# Machine-learning estimates for possibly hypothetical materials (not first-principles results)

BeGe2Se3S2 (I-4m2, No. 119)
functional: ML-r²SCAN+rVV10
volume per atom: 22.7 A^3/atom

Na2Mg2FeH8 (Pbam)
functional: ML-HSE06 hybrid DFT
linear birefringence: 0.100

Hf2Fe2In (Cmmm)
functional: ML-r2SCAN meta-GGA
remark: probably metallic, and in good metals electrons carry most of the heat
minimum lattice thermal conductivity: 0.694 W/mK

RbIBr3 (C2/m, No. 12)
functional: ML-r²SCAN+rVV10
F_vib(200 K): -37.9 meV/atom